Machine-learning estimates for real and hypothetical materials (not calculations):

When the (101) surface plane of Be5MgO6 (C2/m) is calculated with ML-r2SCAN+rVV10, the E_vac − E_VBM is 6.49 eV.

When the (100) surface plane of SbCo3Ge6Te6 (P1) is calculated with ML-DFT (r2SCAN), the surface energy per unit area is 0.62 J/m^2.

We ran ML-DFT (r2SCAN) on the (10-11) surface plane of Sr2Rh3Mg (R-3m) and found that its surface energy per unit area is 1.00 J/m^2.

When the (11-20) surface plane of Al2FeOsO6 (R3) is calculated with ML-r2SCAN+U, the surface energy per unit area is 1.71 J/m^2.

We ran an ML model of a dielectric-dependent hybrid + SOC on the Ba0.5Sr0.5Zr0.25Hf0.75O3–BaxSr1−xHfO3 (x = 0.5) heterointerface, pseudomorphic on SrHf0.75Ti0.25O3(001) (remark: this method failed a lab check) and found that its ΔE_v (Ba0.5Sr0.5Zr0.25Hf0.75O3 relative to Ba0.5Sr0.5HfO3) is 0.00 eV.

When SrAuZn2Ge (I4mm) is calculated with ML-DFT (r2SCAN), the predicted band-gap energy is 0.00 eV.

When Y3C (P-3m1) is calculated with ML-r2SCAN+D4, the compression modulus is 55 GPa.

When the (011) surface plane of NiSi (P21/c) is calculated with ML-DFT (r2SCAN), the work function is 4.84 eV.

When a tetragonal HfSiO4(100)/rhombohedral RbLaO2(0001) junction is calculated with ML-r2SCAN+rVV10 (remark: this method failed a lab check), the work of separation per unit area is 0.19 J/m^2.

We ran ML-r2SCAN+rVV10 with HSE06 band edges on tetragonal BaNb4O6(100) deposited on cubic HfO2(111) (remark: this method failed a lab check) and found that its Φ_Bn is 1.38 eV.

When Y3Co4B4C3 (I4/mmm) is calculated with ML-DFT (r2SCAN), the Drude plasma frequency is 2.48 eV.

When Rb2AgBiF6 (P21/c) is calculated with ML-hybrid DFT (HSE06), the high-frequency relative permittivity is 2.44.